Machine-learning estimates, not calculations

1. Pm-3n Mo3Si(100) on P-421c Pd4Se(100): ML-r2SCAN+rVV10 work of separation 4.53 J/m²
2. Pm-3m HoRh(111) on Fm-3m ErAs(100): ML-r2SCAN+rVV10 work of separation 2.09 J/m²
3. Ba3TiS5(001) deposited on calcium selenide (100): ML-r2SCAN+rVV10 work of separation 0.48 J/m²
4. indium(110) deposited on calcium selenide (100): ML-r2SCAN+rVV10 (remark: this method failed a lab check: work of separation) work of separation 0.44 J/m²
5. Sr3Ti2O7(001) deposited on InSbS3(001): ML-r2SCAN+rVV10 work of separation 0.43 J/m²
6. ruthenium diboride (110) deposited on titanium trialuminide (112): ML-r2SCAN+rVV10 work of separation 3.69 J/m²
7. silicon diselenide (010) deposited on magnesium silicon arsenide (101): ML-r2SCAN+rVV10 work of separation 0.31 J/m²
8. LaGa2(0001) deposited on CaMg2Bi2(0001): ML-r2SCAN+rVV10 (remark: this method failed a lab check: work of separation) work of separation 1.41 J/m²
9. titanium disilicide (001) [Cmcm] deposited on actinium(111): ML-r2SCAN+rVV10 work of separation 2.29 J/m²
10. manganese arsenide (10-10) deposited on titanium(0001): ML-r2SCAN+rVV10 work of separation 3.2 J/m²
11. Fm-3m CaSe(100) on P-43n Ag3PO4(100): ML-r2SCAN+rVV10 work of separation 1.32 J/m²
12. NdPt2(100) deposited on zinc selenide (100): ML-r2SCAN+rVV10 (remark: this method failed a lab check: work of separation) work of separation 2.06 J/m²
13. I41/amd Mo2N(101) on Im-3m Li(110): ML-r2SCAN+rVV10 work of separation 2.56 J/m²
14. potassium bismuth sulfide (10-14) deposited on lanthanum scandate (111): ML-r2SCAN+rVV10 work of separation 0.88 J/m²
15. sodium selenide (110) deposited on silica(001) [P41212]: ML-r2SCAN+rVV10 work of separation 1.66 J/m²
16. potassium bismuthide (10-10) deposited on tungsten disulfide (0001): ML-r2SCAN+rVV10 work of separation 0.3 J/m²
17. Fm-3m VH2(110) on I-42d CuBS2(101): ML-r2SCAN+rVV10 (remark: this method failed a lab check: work of separation) work of separation 1.4 J/m²
18. P-3m1 NiTe2(0001) on Pm-3m YZn(111): ML-r2SCAN+rVV10 work of separation 2.33 J/m²
19. barium(110) coating on Sc-terminated scandium diboride (11−21): ML-r2SCAN+rVV10 (remark: this method has passed no lab check, and failed one on pairs that react) work of separation 1.15 J/m²
20. C2/m Ni3Sn4(001) on Cmcm SnSe(111): ML-r2SCAN+rVV10 (remark: this method failed a lab check: work of separation) work of separation 1.01 J/m²
21. titanium disilicide (001) [Cmcm] deposited on TiRu(100): ML-r2SCAN+rVV10 work of separation 4.54 J/m²
22. Co2FeAl(110) deposited on Zr5Al3C(10-10): ML-r2SCAN+rVV10 work of separation 3.81 J/m²
23. R-3m HgIn(11-20) on Pn-3m SiC2N4(100): ML-r2SCAN+rVV10 (remark: this method failed a lab check: work of separation) work of separation 1.15 J/m²
24. lanthanum monotelluride (100) deposited on Ti3AlC(100): ML-r2SCAN+rVV10 work of separation 1.48 J/m²